# A fitted model's guesses for possibly hypothetical materials

We ran ML-r2SCAN+rVV10 on C11H15B3OTe (P-1) and found that its hole mass is 6 m_e.
We ran ML-DFT (r2SCAN) on YPb$_3$/InGaAs$_2$(110) and found that its interface energy is 0.0 J/m².
We ran ML-DFT (r2SCAN) on the (111) facet of Ca8 Cu16 Pt9 Ti6 Zn6 (No. 195) and found that its surface energy is 1.4 J/m².
When B2 Mg2 O5 (No. 8) is calculated with ML-DD-r2SCANH, the predicted band gap is 9.0 eV.
When C2/c zinc metasilicate (110)/Fm$\bar{3}$m xenon(100) is calculated with ML-r2SCAN+rVV10 with HSE06 band edges, the valence offset (film less substrate) is -1.0 eV.
When a neutral Ag vacancy in AgHg2InS4 (Cm) (Ag-rich) is calculated with ML-DFT (r2SCAN), the formation energy is 0.8 eV.
When an Au$_3$Al gate electrode on a-Al$_2$O$_3$, with 2 O/nm² at the interface is calculated with ML-DFT (r2SCAN) (remark: a learned potential made the glass; this method failed a lab check), the effective work function is 4.9 eV.
When the Al$_{0.125}$Ga$_{0.875}$As$_{0.25}$P$_{0.75}$–Ga$_{0.75}$In$_{0.25}$As heterointerface, pseudomorphic on GaAs(110) is calculated with ML-HSE06 + spin-orbit coupling (remark: this method failed a lab check), the hole barrier from the first layer into the second is -0.4 eV.
We ran ML-DFT (r2SCAN) on the (110) facet of calcium hafnium oxide CaHfO$_3$ (No. 105) and found that its surface energy is 1.3 J/m².
When the barium chromium tungsten oxide Ba$_2$CrWO$_6$ (No. 139) is calculated with ML-r2SCAN+U and HSE06, the electronic permittivity is 4.9.
We ran ML-hybrid DFT (HSE06) on the Ba-Hf-Nb-Cr compound BaHfNbCr$_4$ (No. 57) and found that its predicted band gap is 0.0 eV.
When the Sr-Ga-Hg-Pd compound Sr$_4$Ga$_3$HgPd (No. 17) is calculated with ML-DFT (r2SCAN), the plasma frequency is 2.2 eV.
We ran ML-DFT (r2SCAN) on the Sc-Zr-Fe compound ScZr$_2$Fe (No. 63) and found that its plasma frequency is 2.4 eV.
We ran ML-r2SCAN+U on the (001) facet of Fe2 O7 P1 V1 (No. 6) (from the bulk band edges) and found that its ionization energy is 5.8 eV.
When a neutral P vacancy in NaSr5Hf5P2 (Pmmn) (P-rich) is calculated with ML-DFT (r2SCAN), the formation energy is 4.2 eV.
When the Y-Mn-Co compound Y$_2$MnCo$_2$ (No. 2) is calculated with ML-DFT (r2SCAN), the predicted band gap is 0.0 eV.
We ran ML-r2SCAN+rVV10 with HSE06 band edges on cobalt aluminide (110) on top of B-type pentoxide-structured niobium pentoxide (110) and found that its electron barrier is 0.7 eV.
When the barium gadolinium iridium oxide Ba$_3$GdIr$_2$O$_9$ (No. 194) is calculated with ML-DFT (r2SCAN), the predicted band gap is 0.0 eV.
We ran ML-DFT (r2SCAN) on the yttrium rhodium sulfide Y$_7$Rh$_2$S$_2$ (No. 44) and found that its plasma frequency is 1.6 eV.
When Al on Ti's site in Cu4Hf3TiO12 (P-1) is calculated with ML-r2SCAN with HSE06 band edges (remark: further charges may be stable), the transition level above valence band (0/-1) is 0.8 eV.
We ran ML-r2SCAN+rVV10 on H4 Na2 Se7 Te2 (No. 2) and found that its shear modulus is 7 GPa.
We ran ML-hybrid DFT (HSE06) on Nb on Mo's site in MgMoO4 (C2/m) (remark: further charges may be stable) and found that its transition level above valence band (0/-1) is 1.6 eV.
We ran ML-r2SCAN+rVV10 on a Fm$\bar{3}$m scandium arsenide (100)/Fm$\bar{3}$m calcium oxide (100) stack (remark: this method failed a lab check) and found that its work of separation is 0.7 J/m².
When P$\bar{3}$m1 zirconium diselenide (0001)/Cmc2$_1$ Bi$_2$GeO$_5$(110), fit 2 is calculated with ML-r2SCAN+rVV10 with HSE06 band edges, the valence offset (film less substrate) is 0.3 eV.
When an indium-for-gallium substitution in gallium sulfide Ga$_2$S$_3$ (No. 9) is calculated with ML-r2SCAN with HSE06 band edges (remark: further charges may be stable), the transition level above valence band (+1/0) is 0.1 eV.
When the (111) facet of Fe-Zn compound FeZn$_2$ (No. 227) is calculated with ML-DFT (r2SCAN), the work function is 4.4 eV.
We ran ML-DFT (r2SCAN) on the calcium magnesium silver germanide CaMg$_2$Ag$_2$Ge$_2$ (No. 166) and found that its bulk modulus is 61 GPa.
When the platinum zinc arsenide Pt$_4$ZnAs$_3$ (No. 146) is calculated with ML-DFT (PBEsol), the bulk modulus is 155 GPa.
When amorphous Sc64Pt30Si6 oxide is calculated with an ML model of a learned potential, the density is 4.3 g/cm³.
We ran ML-DFT (r2SCAN) on TlCu3S2 (C2/m) and found that its electronic permittivity by r2SCAN is 11.
When C5H4ICl2CuN (C2/c) is calculated with ML-r2SCAN+rVV10, the predicted band gap is 1.2 eV.
When the neutral oxygen vacancy in B5 Bi3 O12 (No. 230) (in the oxygen-rich limit) is calculated with ML-DFT (r2SCAN), the formation energy is 5.0 eV.